Estimates for ideal, clean interfaces

cubic FeSi(110) grown on cubic SrS(100) by surrogate r2SCAN+rVV10 => work of separation 0.82 J/m²
MgCu2-type YPt2(100) grown on L12 NbRh3(110) by surrogate r2SCAN+rVV10 => work of separation 3.84 J/m²
orthorhombic PtO2(100) grown on hexagonal GaS(0001) by surrogate r2SCAN+rVV10 => work of separation 0.37 J/m²
Im-3m Cs(100) on I4/mcm Mo2B(001) by surrogate r2SCAN+rVV10 => work of separation 1.18 J/m²
hexagonal WN(10-10) grown on cubic ZnGa2O4(110) by surrogate r2SCAN+rVV10 (remark: this method failed a lab check: work of separation) => work of separation 1.25 J/m²
hexagonal TaB2(0001) grown on cubic TaC(100) by surrogate r2SCAN+rVV10 => work of separation 4.08 J/m²
tetragonal V8N(100) grown on rhombohedral GeTe(11-20) by surrogate r2SCAN+rVV10 (remark: this method failed a lab check: work of separation) => work of separation 2.99 J/m²
Fm-3m ScSb(100) on P63/mmc Sr(10-11) by surrogate r2SCAN+rVV10 => work of separation 1.19 J/m²
P63/mmc Na3P(0001) on F-43m CdSe(110) by surrogate r2SCAN+rVV10 => work of separation 0.74 J/m²
cubic SrTiO3(100) grown on orthorhombic Zn2SnO4(001) [spinel (100)] by surrogate r2SCAN+rVV10 => work of separation 1.52 J/m²
tetragonal Ti2N(110) grown on hexagonal NbAu2(10-10) by surrogate r2SCAN+rVV10 => work of separation 4.23 J/m²
R-3m Bi(01-12) on P42/mnm MgTa2O6(100) by surrogate r2SCAN+rVV10 (remark: this method failed a lab check: work of separation) => work of separation 0.31 J/m²
ReO3-type ScF3(110) grown on cubic Rb2TeCl6(110) by surrogate r2SCAN+rVV10 => work of separation 0.31 J/m²
rhombohedral HgIn(11-20) grown on fcc Cu(100) by surrogate r2SCAN+rVV10 => work of separation 2.09 J/m²
P-6m2 NbN(10-12) on Pm-3m ScAl3(110) by surrogate r2SCAN+rVV10 => work of separation 3.37 J/m²
P-6m2 MoP(0001) on Pm-3n Nb3Sn(111) by surrogate r2SCAN+rVV10 => work of separation 4.38 J/m²
monoclinic MoO2(10-1) grown on Fe2P-type Pd2Si(11-21) by surrogate r2SCAN+rVV10 => work of separation 1.56 J/m²
P6422 TaSi2(10-10) on I-4 Ni3P(101) by surrogate r2SCAN+rVV10 => work of separation 3.88 J/m²
tetragonal Ni2B(110) grown on tetragonal NbPd3(112) by surrogate r2SCAN+rVV10 => work of separation 4.02 J/m²
Co(0001) bonded to ZnTiO3(10−14) (ilmenite type) by surrogate r2SCAN+rVV10 (remark: this method failed a lab check: a work of adhesion's change between two substrates) => work of separation 1.46 J/m²
tetragonal YSi2(103) grown on hexagonal Re(0001) by surrogate r2SCAN+rVV10 => work of separation 3.49 J/m²
I4/mcm Fe2B(001) on Fm-3m TbN(100) by surrogate r2SCAN+rVV10 (remark: this method failed a lab check: work of separation) => work of separation 3.72 J/m²
trigonal SrZn2As2(0001) grown on rhombohedral RbYS2(0001) by surrogate r2SCAN+rVV10 => work of separation 0.27 J/m²
W(110) bonded to Sb2O3(100) (valentinite type) by surrogate r2SCAN+rVV10 (remark: this method failed a lab check: a work of adhesion's change between two substrates) => work of separation 0.88 J/m²